Estimated by a model fitted to DFT

formula  method  remark  work of separation [J m-2]
lanthanum borate (101)/ScAlN₂(010) [wurtzite (10-10)] interface  ML-predicted r2SCAN+rVV10  -  1.77
tantalum nitride (112̄0) (P6̄m2)/gallium(100) interface  ML-predicted r2SCAN+rVV10  -  2.71
BaAg₅(112̄1)/dinickel germanide (100) interface  ML-predicted r2SCAN+rVV10  -  2
hafnium monosilicide (001)/calcium cyanamide (011̄2) interface  ML-predicted r2SCAN+rVV10  this method failed a lab check: work of separation  1.22
zirconium disilicide (021)/AlGaAs₂(112) [zincblende (110)] interface  ML-predicted r2SCAN+rVV10  this method failed a lab check: work of separation  1.16
Cmcm ZrSi(010) on Pnma Co2Si(001)  ML-predicted r2SCAN+rVV10  -  3.62
silver(100)/PtSn(101̄1) interface  ML-predicted r2SCAN+rVV10  -  2.09
copper(I) sulfide (101)/tin(IV) fluoride (001) interface  ML-predicted r2SCAN+rVV10  -  0.37
Cmc21 Gd3GaO6(110) on Fm-3m SrF2(111)  ML-predicted r2SCAN+rVV10  -  0.93
P4/mmm FePd(001) on Pnma CaZrO3(010)  ML-predicted r2SCAN+rVV10  this method failed a lab check: work of separation  2.25
monoclinic molybdenum dioxide (010)/ilmenite-type calcium stannate (0001) interface  ML-predicted r2SCAN+rVV10  this method failed a lab check: work of separation  0.9
tantalum(111)/lanthanum copper oxysulfide (001) interface  ML-predicted r2SCAN+rVV10  this method failed a lab check: work of separation  3.49